Properties predicted by machine learning for possibly hypothetical materials (not first-principles results):

* tetragonal Cu<sub>2</sub>ZnGeSe<sub>4</sub>(001) with a fcc Au(111) overlayer: ML-r²SCAN+rVV10 with HSE06 band edges (remark: this method failed a lab check) electron Schottky barrier 0.21 eV
* spinel-type MgGa<sub>2</sub>O<sub>4</sub>(001) covered by Ir(111): ML-r²SCAN+rVV10 (remark: this method failed a lab check) work of separation (WoS) 1.03 J m-2
* monoclinic HfUGe<sub>2</sub>P<sub>2</sub>PbS<sub>14</sub> (C2/c, #15): ML-r²SCAN+rVV10 hole effective mass m<sub>h</sub>* 13.1 m_0
* C49-type ZrSi<sub>2</sub>(001) covered by Al(001): ML-r²SCAN+rVV10 (remark: this method failed a lab check) work of separation (WoS) 2.18 J m-2
* Ni4Pd4Pt2Au3S16 (P1), neutral S vacancy, S-rich: ML-DFT (r2SCAN) defect formation enthalpy ΔH<sub>f</sub> 1.63 eV
* BPaO4 (I41md), (100) surface: ML-r²SCAN+rVV10 ionisation energy 7.25 eV
* trigonal Ag<sub>2</sub>FeGaS<sub>4</sub> (P-3m1, #164): ML-hybrid DFT (HSE06) optical dielectric constant 9.0
* hexagonal TaZr<sub>4</sub>N<sub>3</sub> (P6<sub>3</sub>/mmc, #194), neutral nitrogen-site vacancy, at the N-rich extreme: ML-DFT (r2SCAN) defect formation enthalpy ΔH<sub>f</sub> 3.68 eV